Compound, Space group, Method, Result
samarium oxyfluoride, "P4/nmm, no. 129", ML-r2SCAN, effective mass (holes) 1.93 m0
AuSmCoSO6, "P21/m, no. 11", ML-r2SCAN+U, effective mass (holes) 3.6 m0
Na10O3Cl4, P-62m, ML-r2SCAN, effective mass (holes) 9.2 m0
Ba8In5Ta5O27, "P-3m1, no. 164", ML-r2SCAN, effective mass (holes) 2.28 m0
K2LiAsO4, "C2/m, no. 12", ML-r2SCAN, effective mass (holes) 7.3 m0
CsGaMo2O8, "P-3m1, no. 164", ML-r2SCAN, effective mass (holes) 3.6 m0
sodium antimonate, "R-3, no. 148", "ML-r2SCAN+rVV10, averaged at 300 K", avg. m_h* 9.2 m0
BaBr3·6H2O, "P2/c, no. 13", ML-r2SCAN+rVV10, effective mass (holes) 5.7 m0
Ca3Ta2O8, "I4/mmm, no. 139", ML-r2SCAN+U, effective mass (holes) 2.59 m0
Si2H8FN4O4P, "Cc, no. 9", ML-r2SCAN+rVV10, effective mass (holes) 7.6 m0
SrCaAuBi, "P4/nmm, no. 129", ML-r2SCAN, effective mass (holes) 0.197 m0
Na4SiSe4, "Pnma, no. 62", ML-r2SCAN, effective mass (holes) 2.09 m0